Learned estimates of DFT results for possibly hypothetical materials.

With ML-r2SCAN meta-GGA, we obtain for NbW3Mo4 (space group Pmmm, no. 47) a plasma frequency of 7.21 eV.

Calculations on La5Zn2Ga5 (space group C2/m, no. 12) with ML-r2SCAN meta-GGA yield a plasma frequency of 2.17 eV.

Calculations on Sr2Rh2Al3 (space group C2/m, no. 12) with ML-r2SCAN meta-GGA yield a plasma frequency of 3.60 eV.

With ML-r2SCAN meta-GGA, we obtain for La12Tb2In3Rh3 (space group P31m, no. 157) a plasma frequency of 1.47 eV.

Calculations on Zr3Al2Ge3 (space group I4cm) with ML-r2SCAN meta-GGA yield a plasma frequency of 2.68 eV.

With ML-r2SCAN meta-GGA, we obtain for Zr3CrTe8 (space group P1) a plasma frequency of 1.93 eV.

Calculations on YRhGe (space group I4/mmm, no. 139) with ML-r2SCAN meta-GGA yield a plasma frequency of 3.19 eV.

With ML-r2SCAN meta-GGA, we obtain for Rh5Mg3 (space group Fmmm, no. 69) a plasma frequency of 3.80 eV.